In0.375Ga0.625As0.75P0.25/Zn0.9375Mg0.0625S0.3125Se0.6875 heterojunction, pseudomorphic on InP(001) | ML-HSE06+SOC (remark: this method failed a lab check) | electron barrier from the first layer into the second: 0.5 eV
NiMg2TeO6 (#146) | ML-r2SCAN meta-GGA | hole mass: 8 m_e
MgCu2GeTeS3 (#8) | ML-r2SCAN meta-GGA | mean lattice thermal conductivity with one isotope of each element at 300 K by the Boltzmann equation in r2SCAN: 5 W/(m K)
Sr3Mg2P4 (C2/m) | ML-r2SCAN meta-GGA | energy of formation: -1.1 eV per atom
cubic TaC(100) grown on cubic BaS(100) | ML-r2SCAN+rVV10 (remark: this method failed a lab check) | work of separation: 0.7 J/m²
orthorhombic InPO4(011) grown on CsCl-type SmRh(110) | ML-r2SCAN+rVV10 (remark: this method failed a lab check) | work of separation: 2.4 J/m²
BL VTiTe4 | ML-r2SCAN+rVV10 (remark: this method failed a lab check) | work of separation: 0.36 J/m²
cubic Mg2Ge(111) grown on β-BeO2H2(011) | ML-r2SCAN+rVV10 (remark: this method failed a lab check) | work of separation: 0.6 J/m²
Lu7Dy2Ba7H7O17 (#74) | ML-HSE06 hybrid DFT | electronic permittivity: 3.9
Pd3InMg (#225) | ML-r2SCAN meta-GGA | bulk modulus: 132 GPa
La2YAu2 (P4/mbm) | ML-r2SCAN meta-GGA | plasma frequency: 2.8 eV
amorphous Al60Si40 oxynitride with 48% N | ML-r2SCAN+rVV10 (remark: a learned potential made the glass) | formation energy: -2.1 eV/atom
CaCuPO4Cl (#19) | ML-r2SCAN meta-GGA | predicted band gap: 1.3 eV
Nb2Se3 on F-terminated diamond(110) | ML-r2SCAN meta-GGA | interface energy: -3.8 J/m²
Lu6WO12 (R-3), (0001) surface | ML-r2SCAN+rVV10 | ionization potential: 6.2 eV
interface between crystalline Hf3Ta and a-ZrO2, interfacial oxygen 4.5 nm⁻² | ML-r2SCAN meta-GGA (remark: a learned potential made the glass) | unrelaxed work of separation: 3.8 J/m²
amorphous Si57Co23Ba20 oxide | ML-r2SCAN with HSE06's shift (remark: a learned potential made the glass; this method failed a lab check) | predicted Tauc gap: 4.5 eV
Be2Ga2SnO7 (Cmc21), (310) surface | ML-RPBE | adsorption energy of H by RPBE: -0.5 eV
bilayer Fe2N | ML-r2SCAN+rVV10 (remark: this method failed a lab check) | work of separation: 0.43 J/m²
amorphous Zr38Al34Mn28 oxide | ML-r2SCAN+rVV10 (remark: a learned potential made the glass) | density: 4.6 g/cm³
a-HfO2–Al2O3–Ta2O5–La2O3 (56.1 mol% HfO2, 20.1 mol% Al2O3, 12.9 mol% Ta2O5, 10.8 mol% La2O3) | ML-r2SCAN meta-GGA (remark: a learned potential made the glass) | static dielectric constant: 17
Ba2VReO8 (I-4) | ML-r2SCAN meta-GGA | energy of formation: -2.7 eV per atom
Ru3Ti on amorphous HfO2 with 2 O/nm² between them | ML-r2SCAN meta-GGA (remark: a learned potential made the glass) | unrelaxed work of separation: 3.1 J/m²
Na2Sn7 (P-3m1), (01-12) surface | ML-r2SCAN meta-GGA | surface energy: 0.5 J/m²
PtBa4P(1 0 0) surface (#10) | ML-r2SCAN+rVV10 | surface energy: 0.3 J/m²
PbCu2Te2O6Br2 (#160) | ML-r2SCAN+U | energy of formation: -1.0 eV per atom
scandium(III) telluride(10-10) surface (#169) | ML-r2SCAN+rVV10 | ionization potential: 5.3 eV
a-Te41Ge26Si23As10 | ML-r2SCAN with HSE06's shift (remark: a learned potential made the glass; this method failed a lab check) | predicted Tauc gap: 0.7 eV
AlTi6P2 (#189) | ML-HSE06 hybrid DFT | predicted band gap: 0.0 eV
amorphous Pb57Bi27W16 oxide | ML-r2SCAN+rVV10 (remark: a learned potential made the glass) | formation energy: -1.5 eV/atom
BaLa7Zr6N14 (R-3) | ML-r2SCAN meta-GGA | energy of formation: -1.7 eV per atom
ZrP3IrRu6 (P2/c), Ir migration by the vacancy mechanism, path: the easiest | ML-r2SCAN on a learned potential's paths | migration barrier: 3.0 eV